ML-DFT (r2SCAN) gives YRu2Si2 in I4/mmm an interband ε2 (0.75 eV) of 28.
ML-hybrid DFT (HSE06) predicts that N on Te's site in FeTe2 in Pnnm (remark: further charges may be stable) has a transition level below conduction band (0/-1) of 0.5 eV.
ML-DFT (r2SCAN) predicts that a (1 2 1)-oriented Zn2GeS4 surface in Pnma has a tensile surface stress averaged over directions of 0.1 N/m.
ML-r2SCAN, against HSE06's band edges predicts that La in an interstitial position in Ta2Mg4O9 in P-3c1 has a defect's deepest level, from the nearer band edge of 1.9 eV.